1. non-crystalline Y0.84Ta0.16Ox: ML-DFT-r2SCAN (remark: a learned potential made the glass) static dielectric constant 19
2. NaCa3Al5SiO13 (P1): ML-DFT-r2SCAN static dielectric constant 8
3. orthorhombic LiMnPaS4 (Imma), vacant Pa site (Va_Pa), at the defect's most favorable μ limit: ML-r2SCAN+rVV10 with HSE06 band edges (remark: further charges may be stable) formation energy (EF = Eg/2) 2.6 eV
4. monoclinic NaNiO2(111) surface (C2/c): ML-RPBE DFT-RPBE OH adsorption energy 0.9 eV
5. rhombohedral MgGa4Sb4Se (R3m): ML-r2SCAN+rVV10 (remark: without LO-TO splitting) highest Γ-point phonon frequency 303 cm⁻¹
6. rhombohedral In6WO12 (R-3): ML-DD-r2SCANH with spin-orbit coupling predicted VBM–CBM gap 4.3 eV
7. monoclinic PrHo7B2I2O14 (P21/c): ML-DFT-r2SCAN hole effective mass 2.4 mₑ
8. non-crystalline Se0.69Si0.31: ML-DFT-HSE06 (remark: a learned potential made the glass) predicted electronic band gap ignoring tail states 3.0 eV
9. AuAl2/In2AsP(110) metal-semiconductor junction: ML-DFT-r2SCAN areal energy density of the interface 0.7 J m⁻²
10. Mg2InAl3 (C2/c): ML-DFT-r2SCAN plasma frequency 8.1 eV
11. orthorhombic Y4GaSi3(010) surface (Pmm2): ML-r2SCAN+D4 E_surf 1.2 J m⁻²
12. monoclinic CsB4O6F (C2): ML-r2SCAN+rVV10 (remark: without LO-TO splitting) highest Γ-point phonon frequency 1497 cm⁻¹
13. trigonal Ca18In18TeSe17S27 (P3m1): ML-vdW-DF-cx predicted VBM–CBM gap 0.4 eV
14. tetragonal YbAgS2 (I41/amd), neutral vacant S site (Va_S), under sulfur-rich conditions: ML-r2SCAN+rVV10 defect formation energy 1.8 eV
15. β-Ga1.5Al0.5O3–β-Al0.5In0.25Ga1.25O3 heterointerface (substrate: β-Al1.25In0.25Ga0.5O3(010)): an ML model of a dielectric-dependent hybrid with spin–orbit coupling (remark: this method failed a lab check) barrier height for electrons going from β-Al0.5Ga1.5O3 to β-Al0.5In0.25Ga1.25O3 -0.3 eV
16. W alloyed with Zn (T = 550 K): ML-DFT-r2SCAN free energy of grain boundary segregation -0.9 eV